Machine-learning estimates for materials that may not exist

Compound, Space group, System, Functional, Remark, Transition level above valence band (+1/0) [eV]
WPd2Ag4Sr2S8, I-42m, W_S, ML-HSE06, further charges may be stable, 0.51
CrSnSrO6, P312, V_Cr, ML-r²SCAN with HSE06 band edges, further charges may be stable, 1.64
PbS2, I-42d, As_Pb, ML-r²SCAN with HSE06 band edges, further charges may be stable, 0.99
TiHf3O8, P-1, Al_Ti, ML-DD-RSH-CAM, further charges may be stable, 1.49
In2BaO4, P2_1/c, As_O, ML-HSE06, further charges may be stable, 2.10
Ga3O3(VO4), R3m, interstitial O, ML-r²SCAN with HSE06 band edges, further charges may be stable, 1.73
YCd2SbO6, Fm-3m, Sn_Sb, ML-HSE06, further charges may be stable, 0.33
MgO2, P-3m1, Cl_O, ML-HSE06, further charges may be stable, 1.54
ScCu2YS4, P2/m, Cu_i, ML-HSE06, further charges may be stable, 1.97
GeSiN2, P3m1, V_N, ML-DD-RSH-CAM, further charges may be stable, 1.54
InY3O6, Cmc2_1, N_O, ML-HSE06, further charges may be stable, 1.70
Cr2MnGeS6, R3, Si_Mn, ML-HSE06, further charges may be stable, 1.09
chalcopyrite CdSiSb2, -, Al_Cd, ML-r²SCAN+rVV10 with HSE06 band edges, further charges may be stable, 0.95
AgCu2PSe4, I-42m, Zn on Cu's site, ML-HSE06, further charges may be stable, 1.26
Ag10Si4O13, P-1, Ge_Si, ML-r²SCAN with HSE06 band edges, further charges may be stable, 0.35
Bi2Ba2O7, Imma, H_i, ML-DD-RSH-CAM, further charges may be stable, 2.28
BaC2O2N2, Pbcn, C vacancy, ML-r²SCAN with HSE06 band edges, further charges may be stable, 1.75
Ge2As2Se5, P-3m1, V_Se, ML-DD-RSH-CAM, further charges may be stable, 0.38
Fe9Ti6Sb2P4, P2_1, Ge_Fe, ML-HSE06, further charges may be stable, 0.98
V2MgO6, Pbcn, Fe_V, ML-HSE06, further charges may be stable, 0.43
MnCuO2, C2/m, O_i, ML-r²SCAN with HSE06 band edges, further charges may be stable, 0.74
SnGeSe3, C2/m, F_Se, ML-r²SCAN+rVV10 with HSE06 band edges, further charges may be stable, 0.56
BeCN2, I-42d, Ni on Be's site, ML-HSE06, further charges may be stable, 0.57
Ca3BP3, P2_1/c, B_P, ML-r²SCAN+rVV10 with HSE06 band edges, further charges may be stable, 0.29